Approximate values from a learned model for real and hypothetical materials:

Crystal; Space group; System; Method; Remark; E_vac − E_VBM [eV]
N4O4Si5; No. 29; (010) facet; ML-r²SCAN; -; 7.02
Rb2S4U; No. 139; (001) facet; ML-r²SCAN; -; 4.40
Mg2CoC2O7; P-421m; (101) surface; ML-r²SCAN; -; 5.30
Cl24MnP8Ru; No. 38; (001) facet; ML-r²SCAN+rVV10; -; 5.95
Al2Ba3Be2Li2N6; No. 14; (011) facet; ML-r²SCAN+rVV10; -; 2.22
AgBr6Fr2Tb; No. 225; (111) facet; ML-r²SCAN; 4f levels left out; 6.14
Be8CaN6; No. 82; (001) facet; ML-r²SCAN; -; 2.99
B4GdO12Sc3; No. 155; (11-20) facet; ML-r²SCAN+rVV10; -; 6.48
Bi7IrLa8O24; No. 2; (021) facet; ML-r²SCAN; -; 3.75
AlCrNb2O8; Cmm2; (010) surface; ML-r²SCAN; -; 6.60
Cl2Cs3I; No. 164; (10-10) facet; ML-r²SCAN; -; 5.21
CsGe2K2NiSi2; No. 62; (101) facet; ML-r²SCAN; -; 2.19
BaPtO3; Pnnm; (101) surface; ML-r²SCAN; -; 3.56
Ag2CdGeS4; No. 121; (001) facet; ML-r²SCAN; -; 5.38
Bi2CaTe4; No. 10; (111) facet; ML-r²SCAN; -; 5.12
Ca7N9V3; No. 2; (010) facet; ML-r²SCAN; -; 2.01
Fe2Mg6O9; No. 148; (2-1-16) facet; ML-r²SCAN; -; 4.55
BF6H2Na5; No. 160; (10-17) facet; ML-r²SCAN; -; 5.35
BaMg4S5; No. 87; (130) facet; ML-r²SCAN+rVV10; -; 4.94
Ni2Ru2Ge2O9; P-3c1; (11-21) surface; ML-r²SCAN; -; 5.12
ZrSnO3; R3m; (0001) surface; ML-r²SCAN; -; 5.49
Na4O16UV4; No. 88; (001) facet; ML-r²SCAN; -; 6.91
CsF6Ta; No. 148; (10-17) facet; ML-r²SCAN; -; 9.64
Al2NiO6; No. 162; (0001) facet; ML-r²SCAN; -; 8.27
AsCuGa2Te2; No. 119; (001) facet; ML-r²SCAN+rVV10; -; 4.77
Al2Cd2Ga4Ge3Sb12Zn; No. 2; (011) facet; ML-r²SCAN+rVV10; -; 4.74
F6Fr2Os; No. 164; (0001) facet; ML-r²SCAN; -; 3.89
Be4Hg3I2Se6; No. 17; (170) facet; ML-r²SCAN+rVV10; -; 6.02
double perovskite Ba2LuO6Sb; -; (110) facet; ML-r²SCAN+U; -; 5.66
As12SiO20; I-4; (001) surface; ML-r²SCAN; -; 6.19
AgK3Se2; No. 167; (21-31) facet; ML-r²SCAN; -; 3.43
Mg2N6NbY3; No. 12; (311) facet; ML-r²SCAN+rVV10; -; 3.68